# Neural-network predictions for possibly hypothetical materials

Calculations on the junction between In<sub>0.875</sub>Ga<sub>0.125</sub>As and Hg<sub>0.0625</sub>Cd<sub>0.9375</sub>Se, (110) orientation, at the in-plane lattice constant of GaAs with ML-HSE06 + spin-orbit coupling (remark: this method failed a lab check) yield a CBO (second layer relative to the first layer) of -0.06 eV.
With ML-HSE06 + spin-orbit coupling, we obtain for the junction between In<sub>0.75</sub>Ga<sub>0.25</sub>As<sub>0.1875</sub>P<sub>0.8125</sub> and In<sub>0.75</sub>Ga<sub>0.25</sub>As<sub>0.75</sub>Sb<sub>0.25</sub>, (001) orientation, at the in-plane lattice constant of InP (remark: this method failed a lab check) a CBO (second layer relative to the first layer) of -0.31 eV.
With ML-HSE06 + spin-orbit coupling, we obtain for In0.9375Ga0.0625As0.9375Sb0.0625/GaAs0.875Sb0.125 on InAs(001) (remark: this method failed a lab check) a CBO (second layer relative to the first layer) of 0.19 eV.
Calculations on Al0.5625Ga0.4375As/AlAs0.8125P0.1875 on In0.125Ga0.875As(001) with ML-HSE06 + spin-orbit coupling (remark: this method failed a lab check) yield a CBO (second layer relative to the first layer) of -0.34 eV.
Calculations on the junction between Cd<sub>0.125</sub>Mg<sub>0.875</sub>S and Si<sub>0.125</sub>Ge<sub>0.875</sub>, (001) orientation, at the in-plane lattice constant of ZnSe with ML-HSE06 + spin-orbit coupling (remark: this method failed a lab check) yield a CBO (second layer relative to the first layer) of -0.27 eV.
With ML-HSE06 + spin-orbit coupling, we obtain for MgS0.5Se0.25Te0.25/In0.6875Ga0.3125P on InP(001) (remark: this method failed a lab check) a CBO (second layer relative to the first layer) of -0.81 eV.
Calculations on the junction between GaAs<sub>0.5</sub>Sb<sub>0.5</sub> and In<sub>0.0625</sub>Al<sub>0.875</sub>Ga<sub>0.0625</sub>As, (110) orientation, at the in-plane lattice constant of GaAs with ML-HSE06 + spin-orbit coupling (remark: this method failed a lab check) yield a CBO (second layer relative to the first layer) of 0.05 eV.
With ML-HSE06 + spin-orbit coupling, we obtain for the junction between GaAs<sub>0.3125</sub>Sb<sub>0.6875</sub> and In<sub>0.1875</sub>Ga<sub>0.8125</sub>P, (001) orientation, at the in-plane lattice constant of AlAs<sub>0.0625</sub>P<sub>0.9375</sub> (remark: this method failed a lab check) a CBO (second layer relative to the first layer) of 0.28 eV.
Calculations on the junction between GaAs<sub>0.1875</sub>Sb<sub>0.8125</sub> and In<sub>0.25</sub>Al<sub>0.75</sub>As<sub>0.75</sub>Sb<sub>0.25</sub>, (110) orientation, at the in-plane lattice constant of GaAs with ML-HSE06 + spin-orbit coupling (remark: this method failed a lab check) yield a CBO (second layer relative to the first layer) of -0.01 eV.
Calculations on the junction between In<sub>0.75</sub>Al<sub>0.1875</sub>Ga<sub>0.0625</sub>As and AlP, (001) orientation, at the in-plane lattice constant of InAs with ML-HSE06 + spin-orbit coupling (remark: this method failed a lab check) yield a CBO (second layer relative to the first layer) of 0.25 eV.
Calculations on Al0.1875Ga0.8125As0.625P0.375/In0.75Al0.25P on GaSb(001) with ML-HSE06 + spin-orbit coupling (remark: this method failed a lab check) yield a CBO (second layer relative to the first layer) of 0.27 eV.
Calculations on AlP/In0.5Al0.5As0.1875P0.8125 on GaAs(110) with ML-HSE06 + spin-orbit coupling (remark: this method failed a lab check) yield a CBO (second layer relative to the first layer) of 0.29 eV.
Calculations on the junction between In<sub>0.5</sub>Ga<sub>0.5</sub>As<sub>0.9375</sub>Sb<sub>0.0625</sub> and Al<sub>0.9375</sub>Ga<sub>0.0625</sub>As<sub>0.75</sub>P<sub>0.25</sub>, (110) orientation, at the in-plane lattice constant of GaAs with ML-HSE06 + spin-orbit coupling (remark: this method failed a lab check) yield a CBO (second layer relative to the first layer) of 0.38 eV.
Calculations on the junction between InP and Ge, (001) orientation, at the in-plane lattice constant of ZnS<sub>0.5</sub>Se<sub>0.5</sub> with ML-HSE06 + spin-orbit coupling (remark: this method failed a lab check) yield a CBO (second layer relative to the first layer) of 0.19 eV.
With ML-HSE06 + spin-orbit coupling, we obtain for the junction between In<sub>0.0625</sub>Al<sub>0.6875</sub>Ga<sub>0.25</sub>Sb and AlSb, (001) orientation, at the in-plane lattice constant of In<sub>0.9375</sub>Al<sub>0.0625</sub>As (remark: this method failed a lab check) a CBO (second layer relative to the first layer) of -0.03 eV.
Calculations on the junction between In<sub>0.5</sub>Ga<sub>0.5</sub>As and Hg<sub>0.625</sub>Mg<sub>0.375</sub>Se, (001) orientation, at the in-plane lattice constant of In<sub>0.25</sub>Al<sub>0.75</sub>As with ML-HSE06 + spin-orbit coupling (remark: this method failed a lab check) yield a CBO (second layer relative to the first layer) of -0.41 eV.
Calculations on the junction between GaAs and Al<sub>0.375</sub>Ga<sub>0.625</sub>As<sub>0.625</sub>Sb<sub>0.375</sub>, (001) orientation, at the in-plane lattice constant of InP<sub>0.9375</sub>Sb<sub>0.0625</sub> with ML-HSE06 + spin-orbit coupling (remark: this method failed a lab check) yield a CBO (second layer relative to the first layer) of 0.50 eV.
With ML-HSE06 + spin-orbit coupling, we obtain for the junction between In<sub>0.4375</sub>Al<sub>0.5625</sub>As and In<sub>0.5625</sub>Al<sub>0.375</sub>Ga<sub>0.0625</sub>As, (110) orientation, at the in-plane lattice constant of InP (remark: this method failed a lab check) a CBO (second layer relative to the first layer) of -0.21 eV.
With ML-HSE06 + spin-orbit coupling, we obtain for the junction between AlAs<sub>0.375</sub>Sb<sub>0.625</sub> and Al<sub>0.3125</sub>Ga<sub>0.6875</sub>Sb, (001) orientation, at the in-plane lattice constant of In<sub>0.6875</sub>Al<sub>0.3125</sub>As (remark: this method failed a lab check) a CBO (second layer relative to the first layer) of 0.11 eV.
Calculations on Al0.875Ga0.125As/In0.25Al0.5625Ga0.1875As on In0.0625Ga0.9375As(110) with ML-HSE06 + spin-orbit coupling (remark: this method failed a lab check) yield a CBO (second layer relative to the first layer) of 0.03 eV.
With ML-HSE06 + spin-orbit coupling, we obtain for the junction between In<sub>0.25</sub>Al<sub>0.75</sub>As<sub>0.75</sub>Sb<sub>0.25</sub> and In<sub>0.4375</sub>Al<sub>0.5625</sub>As, (001) orientation, at the in-plane lattice constant of InP<sub>0.6875</sub>Sb<sub>0.3125</sub> (remark: this method failed a lab check) a CBO (second layer relative to the first layer) of -0.28 eV.
With ML-HSE06 + spin-orbit coupling, we obtain for the junction between InAs<sub>0.9375</sub>Sb<sub>0.0625</sub> and AlSb, (001) orientation, at the in-plane lattice constant of InP (remark: this method failed a lab check) a CBO (second layer relative to the first layer) of 1.05 eV.
With ML-HSE06 + spin-orbit coupling, we obtain for Ga0.625Al0.375P/InAs on GaAs(001) (remark: this method failed a lab check) a CBO (second layer relative to the first layer) of -0.59 eV.
Calculations on the junction between In<sub>0.8125</sub>Ga<sub>0.1875</sub>P and GaAs<sub>0.875</sub>Sb<sub>0.125</sub>, (001) orientation, at the in-plane lattice constant of GaAs with ML-HSE06 + spin-orbit coupling (remark: this method failed a lab check) yield a CBO (second layer relative to the first layer) of 0.04 eV.